Learned estimates of DFT results for real and hypothetical materials (not simulated directly).

Crystal  Symmetry  Method  C11 [GPa]
TePt(CN)6  Fm-3m  ML-r2SCAN meta-GGA  83
TaPd4In3  I4/mmm  ML-r2SCAN meta-GGA  210
Sc5Rh6Zn  Immm  ML-r2SCAN meta-GGA  246
Pt5ZnGa2  Cm  ML-r2SCAN meta-GGA  296
FeCu3PO6  I4/mmm  ML-r2SCAN+U  211
SrCuIn3  I4mm  ML-r2SCAN meta-GGA  89
Ba12B3Sb20Se6S6  Cmcm  ML-r2SCAN+rVV10  64
(O2)Bi2F7  C2/m  ML-r2SCAN+rVV10  63
ZnInP16Pd6  R-3  ML-r2SCAN+rVV10  206
LaY2Si3Pt6  P-3m1  ML-r2SCAN meta-GGA  238
CoRh6Ir5  Immm  ML-r2SCAN meta-GGA  521
Ca4NiO6  Pca2_1  ML-r2SCAN+U  199